Machine-learning estimates

Td-WTe2 contact to 1L-HfS2; ML-r²SCAN+rVV10 with HSE06 band edges (remark: this method failed a lab check); Schottky barrier to the conduction band: 0.2 eV
Al11PdSr (C2/m); ML-HSE06; estimated band gap Eg: 0.0 eV
MnBa2Cl6 (P42/mnm); ML-r²SCAN+U+rVV10; estimated band gap Eg: 4.6 eV
amorphous 37Bi2O3·63WO3; ML-r2SCAN (remark: a learned potential made the glass); total dielectric constant (electronic + ionic): 19
AlLiC (R-3m), Er substituting for Li; ML-HSE06 (remark: further charges may be stable; 4f levels left out); transition level ε(1+/0) measured from the VBM: 1.8 eV
amorphous 69.3GeO2·30.7Bi2O3; ML-r²SCAN+rVV10 (remark: a learned potential made the glass); formation energy E_f: -1.6 eV/atom
monolayer α-In2Se3 (octahedral In down) on NiSi2(111); ML-r²SCAN+rVV10; energy per unit area to separate the interface into unrelaxed slabs: 0.8 J/m²
Ti3PtS8 (R-3m); ML-r²SCAN+rVV10; conduction-band effective mass: 0.6 m0
Mg5Co3 (Cmmm); ML-r²SCAN+rVV10; estimated band gap Eg: 0.0 eV
GaAs/Si0.03125Ge0.84375Sn0.125 heterojunction, pseudomorphic on GaAs(001); ML-HSE06+SOC (remark: this method failed a lab check); valence-band edge of GaAs above that of Si0.03125Ge0.84375Sn0.125: -0.8 eV
CrN2 (Fd-3m); ML-r2SCAN; estimated band gap Eg: 0.0 eV
TiSe2 contact to 1L-MoSi2N4; ML-r²SCAN+rVV10 with HSE06 band edges (remark: this method failed a lab check); Schottky barrier to the conduction band: 1.8 eV
LaCaSrSbO6 (P-6c2); ML-r2SCAN; hole effective mass mh*: 3.0 m0
CaLuKF6 (P21/m); ML-r2SCAN (remark: without LO-TO splitting); ω_max(Γ): 461 1/cm
Au(111) on Ni2B(112) (CuAl2 structure); ML-r²SCAN+rVV10 (remark: this method failed a lab check); work of separation: 2.9 J/m²
NbTa3Na4O12 (R3), neutral O vacancy, O-rich conditions; ML-r2SCAN; E_f: 6.3 eV